Surrogate-model predictions

crystal; theory; remark; W_sep [J m-2]
I4/m Ba2CaWO6(001) covered by Pm-3m SrTl(100); estimated r2SCAN+rVV10; this method failed a lab check: work of separation; 1.99
C2/m CuAl(11-2) covered by Fm-3m Ni(110); estimated r2SCAN+rVV10; -; 4.31
I4/mcm CoSn2(100) covered by Pm-3m VRh3(111); estimated r2SCAN+rVV10; -; 2.76
Fm-3m NbN(100) on P21/c NdSe2(100); estimated r2SCAN+rVV10; this method failed a lab check: work of separation; 1.21
F-43m ErNiSb(110) covered by Fd-3m TiW(110) [bcc (110)]; estimated r2SCAN+rVV10; this method failed a lab check: work of separation; 3.46
Pnma GeSe(001) covered by P-421m BaTe3(001); estimated r2SCAN+rVV10; -; 0.31
I4/mcm CuAl2(211) covered by I4/mmm TiAl3(101); estimated r2SCAN+rVV10; -; 2.96
P63/mmc WB2(0001) covered by R-3m Ti8C5(01-15); estimated r2SCAN+rVV10; -; 4.4
Pm-3n V3Sn(100) on I-43d Cu15Si4(100); estimated r2SCAN+rVV10; -; 3.37
P3121 BiPO4(10-10) on Cmcm CaSO4(100); estimated r2SCAN+rVV10; -; 0.92
Pm-3m HoHg(111) covered by P6/mmm YB2(10-11); estimated r2SCAN+rVV10; -; 2.32
R-3m NaN3(01-12) covered by C2/m Nb6C5(11-1); estimated r2SCAN+rVV10; this method failed a lab check: work of separation; 1.2
P42/mnm ZnF2(100) on P-4m2 AlGaAs2(112) [zincblende (110)]; estimated r2SCAN+rVV10; -; 1.17
Fm-3m LiBr(100) covered by I41/a BaMoO4(001); estimated r2SCAN+rVV10; -; 0.65
P63mc CdSe(10-10) covered by Pna21 BeSiN2(100); estimated r2SCAN+rVV10; -; 1.34
Fm-3m NaF(100) covered by Cmcm Hf3AlN(001); estimated r2SCAN+rVV10; this method failed a lab check: work of separation; 0.82
P213 RhSi(100) covered by Fm-3m Cu(100); estimated r2SCAN+rVV10; -; 2.92
I4/mcm Co2B(110) on P63/mmc Tc(10-10); estimated r2SCAN+rVV10; -; 5.01
C2/c BeP2(110) covered by Fd-3m HfMo2(100); estimated r2SCAN+rVV10; this method failed a lab check: work of separation; 3.59
Pm-3m SrTl(111) on Pnma CaSc2O4(001); estimated r2SCAN+rVV10; this method failed a lab check: work of separation; 0.93
Pnma CaSnO3(100) covered by P-3m1 Cs2PtC2(10-10); estimated r2SCAN+rVV10; -; 0.64
P4/mmm TaRu(101) on Pnma NiGe(001); estimated r2SCAN+rVV10; -; 3.35
P42/nmc ZrO2(101) covered by Fd-3m Bi2Ir2O7(111); estimated r2SCAN+rVV10; this method failed a lab check: work of separation; 2.43
P4/mmm TiAl(101) covered by Pm-3m Cu3Au(100); estimated r2SCAN+rVV10; -; 3.64
Fd-3m Pd13Te3(111) covered by P4/mmm NbRu(111); estimated r2SCAN+rVV10; -; 4.71
Im-3m K(110) covered by P63/mmc VP(10-10); estimated r2SCAN+rVV10; -; 0.94
Im-3m V(100) on R-3m KYS2(0001); estimated r2SCAN+rVV10; this method failed a lab check: work of separation; 0.26
P6/mmm LaCu2(10-11) covered by Fd-3m LuRh2(100); estimated r2SCAN+rVV10; -; 3.18
C2/m NbAs2(20-1) covered by P63/mmc Ta2AlC(0001); estimated r2SCAN+rVV10; -; 4.18
YB-ended YB2(11−21) (aluminium diboride type)–Ba(110) interface; estimated r2SCAN+rVV10; this method has passed no lab check, and failed one on pairs that react; 1.72
I-42d CuGaSe2(101) covered by C2/m NbAs2(001); estimated r2SCAN+rVV10; this method failed a lab check: work of separation; 1.52
P-62m NaO(10-10) covered by Imma Zn2SnO4(100) [spinel (110)]; estimated r2SCAN+rVV10; -; 1.67